Calculated results with some random noise added

{"compound": "4H-SiC", "space_group": "P63mc", "system": "interstitial O next to interstitial O", "method": "approximate HSE06", "complex binding energy for neutral defects (positive means attraction) [eV]": 1.43}
{"compound": "tetragonal SnO", "system": "vacancy–vacancy complex (V_O–V_O)", "method": "approximate HSE06", "complex binding energy for neutral defects (positive means attraction) [eV]": 0.99}
{"compound": "2H-WSe2", "space_group": "#194", "system": "P–vacancy complex (P_Se–V_Se)", "method": "approximate HSE06", "complex binding energy for (P_Se-V_Se)^× from P_Se^× + V_Se^× (positive means attraction) [eV]": 0.1}
{"compound": "beta-Ga2O3", "space_group": "C2/m", "system": "Hf on Ga's site next to Ti on Ga's site", "method": "approximate HSE06", "complex binding energy for neutral defects (positive means attraction) [eV]": -0.07}
{"compound": "monoclinic ordered Hf0.5Zr0.5O2", "space_group": "#7", "system": "Si–H complex (Si_Hf–H_i), ordered arrangement of the alloy atoms", "method": "approximate HSE06", "complex binding energy for neutral defects (positive means attraction) [eV]": 0.64}
{"compound": "zircon (ZrSiO4)", "system": "vacancy–H complex (V_Si–H_i)", "method": "approximate HSE06", "remark": "the host may rearrange around v_Si–H_i(+1); v_Si(0) can rearrange into a lower defect; the host may rearrange around v_Si(0); v_Si can rearrange into a lower defect", "complex binding energy for (V_Si-H_i)^• from V_Si^× + H_i^• (positive means attraction) [eV]": 2.07}
{"compound": "rock-salt MgO", "system": "B–Ti complex (B_Mg–Ti_Mg)", "method": "approximate HSE06", "remark": "B_Mg–Ti_Mg can rearrange into a lower defect", "complex binding energy for (B_Mg-Ti_Mg)^•• from B_Mg^• + Ti_Mg^• (positive means attraction) [eV]": 0.25}
{"compound": "cubic GaAs", "system": "C–Cu complex (C_As–Cu_Ga)", "method": "approximate HSE06", "complex binding energy for n-type limit, EF = Ec (positive means attraction) [eV]": -0.49}
{"compound": "rutile TiO2", "space_group": "P42/mnm", "system": "Mg on Ti's site next to Mg on Ti's site", "method": "approximate HSE06", "remark": "sensitive to the host's soft mode; Mg_Ti–Mg_Ti(-4) may not be converged", "complex binding energy for (Mg_Ti-Mg_Ti)′′′′ from Mg_Ti′′ + Mg_Ti′′ (positive means attraction) [eV]": -0.25}
{"compound": "2H-MoS2", "space_group": "P63/mmc", "system": "C on S's site next to O on S's site", "method": "approximate HSE06", "remark": "C_S–O_S(-1) has its parts in two layers", "complex binding energy for EF = Ev + Eg/2 (positive means attraction) [eV]": -0.39}
{"compound": "monoclinic ZrO2", "system": "Nb–Sc complex (Nb_Zr–Sc_Zr)", "method": "approximate HSE06", "complex binding energy for (Nb_Zr-Sc_Zr)′′ from Nb_Zr′ + Sc_Zr′ (positive means attraction) [eV]": 0.25}
{"compound": "alpha-quartz GeO2", "system": "Hf–Y complex (Hf_Ge–Y_Ge)", "method": "approximate HSE06", "remark": "Hf_Ge–Y_Ge(-1) is lower with its parts further apart; Y_Ge can rearrange into a lower defect", "complex binding energy for (Hf_Ge-Y_Ge)′ from Hf_Ge^× + Y_Ge′ (positive means attraction) [eV]": -0.03}
{"compound": "tungstenite (WS2)", "space_group": "#194", "system": "O–vacancy complex (O_S–V_W)", "method": "approximate HSE06", "complex binding energy for neutral defects (positive means attraction) [eV]": 0.86}
{"compound": "wurtzite ZnO", "system": "vacancy–vacancy complex (V_O–V_O)", "method": "approximate HSE06", "complex binding energy for (V_O-V_O)^•• from V_O^× + V_O^•• (positive means attraction) [eV]": -0.03}
{"compound": "wurtzite GaN", "system": "Al–Cd complex (Al_Ga–Cd_Ga)", "method": "approximate HSE06", "complex binding energy for (Al_Ga-Cd_Ga)′ from Al_Ga^× + Cd_Ga′ (positive means attraction) [eV]": -0.08}
{"compound": "rutile SnO2", "space_group": "P42/mnm", "system": "Al on Sn's site next to Nb on Sn's site", "method": "approximate HSE06", "complex binding energy for EF = Ev + Eg/2 (positive means attraction) [eV]": 0.78}
{"compound": "alpha-Al2O3", "space_group": "#167", "system": "C–Si complex (C_O–Si_Al)", "method": "approximate HSE06", "complex binding energy for (C_O-Si_Al)^•• from C_O^• + Si_Al^• (positive means attraction) [eV]": 0.05}
{"compound": "sinoite (Si2N2O)", "system": "Al–F complex (Al_Si–F_O)", "method": "approximate HSE06", "remark": "the host may rearrange around F_O(0)", "complex binding energy for neutral defects (positive means attraction) [eV]": 5.71}
{"compound": "α-quartz SiO2", "space_group": "P3221", "system": "Hf on Si's site next to Mg on Si's site", "method": "approximate HSE06", "remark": "the host may rearrange around Hf_Si–Mg_Si(0); the host may rearrange around Mg_Si(0)", "complex binding energy for (Hf_Si-Mg_Si)^× from Hf_Si^× + Mg_Si^× (positive means attraction) [eV]": 2.13}
{"compound": "monoclinic InGaZnO4", "space_group": "#10", "system": "Hf–vacancy complex (Hf_In–V_Ga), ordered arrangement of the alloy atoms", "method": "approximate HSE06", "remark": "Hf_In–v_Ga(+3) can rearrange into a lower defect; the host may rearrange around Hf_In–v_Ga(+3); Hf_In–v_Ga can rearrange into a lower defect; the host may rearrange around v_Ga(0); v_Ga can rearrange into a lower defect", "complex binding energy for (Hf_In-V_Ga)^••• from Hf_In^• + V_Ga^× + 2 h⁺ (positive means attraction) [eV]": 0.73}
{"compound": "cubic diamond (C)", "system": "S–C complex (S_C–C_i)", "method": "approximate HSE06", "remark": "the host may rearrange around S_C–C_i(0)", "complex binding energy for (S_C-C_i)^× from S_C^× + C_i^× (positive means attraction) [eV]": 5.87}
{"compound": "monoclinic HfO2", "space_group": "P21/c", "system": "Ta on Hf's site next to interstitial N", "method": "approximate HSE06", "remark": "Ta_Hf–N_i(-2) can rearrange into a lower defect; Ta_Hf–N_i can rearrange into a lower defect; N_i(-3) can rearrange into a lower defect; the host may rearrange around N_i(-3); N_i can rearrange into a lower defect", "complex binding energy for (Ta_Hf-N_i)′′ from Ta_Hf^• + N_i′′′ (positive means attraction) [eV]": 1.04}
{"compound": "zinc-blende GaP", "space_group": "#216", "system": "Cd–Mg complex (Cd_Ga–Mg_Ga)", "method": "approximate HSE06", "complex binding energy for neutral defects (positive means attraction) [eV]": -0.47}
{"compound": "zinc-blende Si0.5Ge0.5", "system": "Sn–F complex (Sn_Ge–F_i), ordered arrangement of the alloy atoms", "method": "approximate HSE06", "remark": "Sn_Ge–F_i(0) may not be converged; Sn_Ge(0) can rearrange into a lower defect; F_i can rearrange into a lower defect", "complex binding energy for neutral defects (positive means attraction) [eV]": 0.04}